- MgZnF4 (P2/c): ML-r2SCAN+U formation energy per atom -3.24 eV/atom